LiMn2O6 in #162 was studied in ML-HSE06, where its predicted band gap equals 0.00 eV.
Ni2Ir in #1 was studied in ML-HSE06, where its predicted band gap equals 0.00 eV.
Zn2V3O8 in #12 was studied in ML-HSE06, where its predicted band gap equals 2.46 eV.
FrAgBeS2 in Cmme was studied in ML-HSE06, where its predicted band gap equals 3.21 eV.
Within ML-QSGW, BC3 in F-43m is found to have a predicted band gap of 3.59 eV.
Within ML-HSE06, Sc2GeTe in #160 is found to have a predicted band gap of 0.00 eV.
Within ML-HSE06, Ra2AlBaO6 in #148 is found to have a predicted band gap of 0.00 eV.
ZnGeSb2 in P-4m2 was studied in ML-HSE06, where its predicted band gap equals 0.00 eV.
Within ML-HSE06, LiCaBrCl2 in #11 is found to have a predicted band gap of 6.40 eV.
Within ML-HSE06, La3ScTi2In6 in #65 is found to have a predicted band gap of 0.00 eV.
V4CdP2O16 in #44 was studied in ML-HSE06, where its predicted band gap equals 3.23 eV.
SnAu16Pb7O40 in #2 was studied in ML-HSE06, where its predicted band gap equals 1.68 eV.